These calculated values have been blurred a little, so none is exact

| formula | symmetry | case | functional | remark | result |
|---|---|---|---|---|---|
| wurtzite AlN | P63mc | nearest-neighbour pair of the Hf_Al substitutional defect and the Zn-on-Al substitution | approximate HSE06 | - | binding energy for all-neutral constituents 4.81 eV |
| monoclinic HfO2 | - | Ba at a site normally held by Hf paired with substitutional Sn on the Hf site at nearest-neighbour distance | approximate HSE06 | the host may rearrange around Ba_Hf–Sn_Hf(0); the host may rearrange around Ba_Hf(0) | binding energy in the neutral charge state 0.52 eV |